Values estimated by a neural network for real and hypothetical materials.

Calculations on YPdPtIn2 intermetallic [P4/nmm, tetragonal] with ML-DFT (r2SCAN) yield a cell volume per atom of 21.4 Å^3/atom. Calculations on the rubidium aluminum selenide RbAlSe2 [I-42d, tetragonal] with ML-HSE06+D3 yield a cell volume per atom of 28.2 Å^3/atom. Calculations on La4Co2Zn3 [P2/m] with ML-DFT (r2SCAN) yield a cell volume per atom of 23.7 Å^3/atom. Calculations on Ir2NiSb [P2/m] with ML-DFT (r2SCAN) yield a cell volume per atom of 15.1 Å^3/atom. With ML-r2SCAN+U, we obtain for the scandium niobium oxide ScNb3O9 [C2/c, monoclinic] a cell volume per atom of 15.9 Å^3/atom. With ML-r2SCAN+U, we obtain for Li3Mn9Zn7Te7O47 [P312] a cell volume per atom of 10.8 Å^3/atom. With ML-r2SCAN+rVV10, we obtain for the cesium cobalt selenide Cs3Co2Se4 [Pnma, orthorhombic] a cell volume per atom of 32.4 Å^3/atom. Calculations on C3H14FInN2O6P2 [P-1, triclinic] with ML-r2SCAN+rVV10 yield a cell volume per atom of 8.77 Å^3/atom.